Compound, Symmetry, Functional, Birefringence at 589 nm
ZnAu2(CN)4 (zinc dicyanoaurate(I)), C2/c, ML-r²SCAN shifted to the HSE06 gap, 0.153
Li3Gd15TaTi9O44, P4/m, ML-r²SCAN shifted to the HSE06 gap + SOC, 0.134
CuSiAl4Se8, P-42m, ML-r²SCAN shifted to the HSE06 gap, 0.148
Cu2CoF6, P63/mmc, ML-r²SCAN+U shifted to the HSE06 gap, 0.210
Bi2CdSe4, C2/m, ML-r²SCAN shifted to the HSE06 gap, 0.56
SrLaAsSe, R3m, ML-r²SCAN+rVV10 shifted to the HSE06 gap, 0.222
TlTaCl6, C2/c, ML-r²SCAN+rVV10 shifted to the HSE06 gap, 0.031
C22Li16Cl2CuN8O8, P-1, ML-r²SCAN+rVV10 shifted to the HSE06 gap, 0.33
SrPt2S3, P41212, ML-r²SCAN shifted to the HSE06 gap, 0.32
Fe7(TiO3)4Br6, C2/c, ML-r²SCAN+U shifted to the HSE06 gap, 0.115
C12H15FO, P21, ML-r²SCAN+rVV10 shifted to the HSE06 gap, 0.137
ordered InSb0.4As0.2P0.4, Amm2, ML-r²SCAN+rVV10 shifted to the HSE06 gap, 0.118
Li2GeSe3, Cmc21, ML-r²SCAN shifted to the HSE06 gap, 0.133
ordered Be3As0.5P1.5, P-3m1, ML-r²SCAN shifted to the HSE06 gap, 0.109
Ca2VSeS2, P-1, ML-r²SCAN+rVV10 shifted to the HSE06 gap, 0.152
ordered K0.5Rb0.5LaTe4, P4/nbm, ML-r²SCAN+rVV10 shifted to the HSE06 gap, 1.70
K2Cd2Ti2O7, P-3m1, ML-r²SCAN shifted to the HSE06 gap, 0.054
Rb3LiOsO4, C2/c, ML-r²SCAN shifted to the HSE06 gap, 0.160
ordered MgSn0.25Ge0.75Sb0.5P1.5, P21/c, ML-r²SCAN+rVV10 shifted to the HSE06 gap, 0.40
Ni(NH3)2Br2, C2/m, ML-r²SCAN+U+rVV10 shifted to the HSE06 gap, 0.119
Ce2SeCl4, P-4, ML-r²SCAN+U shifted to the HSE06 gap, 0.031
Ba2InNbO6 (barium indium niobate), P21/c, ML-r²SCAN shifted to the HSE06 gap, 0.0063
K2CeZn2S4, C2/m, ML-r²SCAN shifted to the HSE06 gap, 0.199
P7H11NO7, P21, ML-r²SCAN+rVV10 shifted to the HSE06 gap, 0.053
Cs2TcBr5Cl, I4mm, ML-r²SCAN+rVV10 shifted to the HSE06 gap, 0.069
Ge7H11BrO7, P21, ML-r²SCAN+rVV10 shifted to the HSE06 gap, 0.045
Nb4Ir5Sb5, I-4, ML-r²SCAN shifted to the HSE06 gap + SOC, 0.061
C10H17SiO3S, P1, ML-r²SCAN+rVV10 shifted to the HSE06 gap, 0.168
CsSi(SO4)2, P-1, ML-r²SCAN shifted to the HSE06 gap, 0.0169
ZnNpF6, Fm-3m, ML-r²SCAN shifted to the HSE06 gap, 0.0081
Cs2GaBSe4, R-3m, ML-r²SCAN+rVV10 shifted to the HSE06 gap, 0.218
C12H24S4, P21, ML-r²SCAN+rVV10 shifted to the HSE06 gap, 0.082